{"compound": "a-SiO₂/a-HfO₂ (oxide layer: 75% Tc + 25% Al)", "method": "ML-DFT-r2SCAN", "remark": "a learned potential made the glass; this method failed a lab check; the HfO2 is largely crystalline", "threshold shift [V]": -0.10}
{"compound": "(011̄5)-oriented YCuMgO₃ surface", "space_group": "R3m, rhombohedral", "system": "from the bulk band edges", "method": "ML-DFT-r2SCAN", "ionization potential [eV]": 4.3}